GdBi2O4Cl (P4/mmm) was studied in ML-HSE06, where its predicted electronic band gap equals 2.4 eV.